Estimates from a network trained on simulations for real and hypothetical materials:

formula; symmetry; case; functional; remark; result
rhombohedral PdCoO2 (01-12) grown on cubic V3Sb (110); -; -; ML-r²SCAN+rVV10; this method failed a lab check; work of separation 4.52 J/m^2
AmO3Y (001) surface; P2_1/c, monoclinic; -; ML-r2SCAN; -; surface energy per unit area 1.16 J/m^2
amorphous La45Si41Ti7Y7 oxide; -; -; ML-r2SCAN; a learned potential made the glass; estimated electronic gap counting tail states 3.89 eV
glassy Si0.96Y0.04OxNy (N/(N+O) = 0.85); -; -; ML-r²SCAN with HSE06's shift; "a learned potential made the glass; this method failed a lab check"; estimated optical band gap (Tauc) 4.54 eV
amorphous Si40Ca36B24 oxide; -; -; ML-r²SCAN+rVV10; a learned potential made the glass; dens. 2.61 g/cm3
MoSr on top of Al2O3, interfacial oxygen 2 nm⁻²; -; -; ML-r2SCAN; a learned potential made the glass; work of adhesion Wad for rigid separation 2.37 J/m^2
ZnBe2S3; Cc; (33-1) surface; ML-r2SCAN; -; surface energy per unit area 0.63 J/m^2
RbHgScTe3; Cmcm; (010) surface; ML-r²SCAN+rVV10; -; VBM depth below vacuum 2.79 eV
C8HN4O2Rb; P21/c; (100) surface; ML-r²SCAN+rVV10; -; VBM depth below vacuum 5.70 eV
PdRhSc4Si2 (01-12) surface; R-3m, rhombohedral; -; ML-r2SCAN; -; electron work function 3.40 eV
O3TiTl2; C2/c, monoclinic; -; ML-r²SCAN+U; -; bulk modulus K 27.6 GPa
orthorhombic YF3 (010) grown on tetragonal Cu2HgSiTe4 (001); -; -; ML-r²SCAN+rVV10; this method failed a lab check; work of separation 0.28 J/m^2
BeGeInN3 (010) surface; Cc, monoclinic; -; ML-r2SCAN; -; VBM depth below vacuum 5.58 eV
Bi3Sn3Y8; C2, monoclinic; -; ML-r²SCAN+rVV10; -; heat of formation -0.94 eV/atom
Fr3Rb3Ga4Pd2S11; P-1; temperature: 300; ML-r²SCAN+rVV10; -; Tr(κL)/3 of the isotopically pure material at 300 K (BTE, r2SCAN functional) 0.60 W/(m K)
glassy Si0.67Al0.19B0.14O1.835; -; -; ML-r²SCAN+rVV10; a learned potential made the glass; Young's modulus of elasticity 64 GPa
Fm-3m ScSb(100) on Pnma Nb2C(011); -; -; ML-r²SCAN+rVV10; this method failed a lab check; work of separation 2.12 J/m^2
GaNa2O3Rb; Cmcm, orthorhombic; -; ML-HSE06; -; heat of formation -1.64 eV/atom
AgBiSe2; R-3m; -; ML-r2SCAN; -; electron effective mass m* 0.186 m₀
Rh2IrSn; Pmmn; Rh migration by the vacancy mechanism, path: the easiest; ML-r²SCAN on a learned potential's paths; -; activation energy for migration 1.91 eV
amorphous SiO2/HfO2 stack with an oxide layer whose cations are 75% zirconium and 25% phosphorus; -; -; ML-r2SCAN; "a learned potential made the glass; this method failed a lab check; the HfO2 is largely crystalline"; Vt shift -0.179 V
AsAuSr2; Amm2, orthorhombic; -; ML-r²SCAN+rVV10; -; estimated band gap 0.09 eV
NNi2Zr6; C2/m, monoclinic; V_N[0], N-rich; ML-r2SCAN; -; energy of formation 4.26 eV
CrFrP2S7; C2, monoclinic; -; ML-r²SCAN+rVV10; -; effective mass of holes 5.5 m₀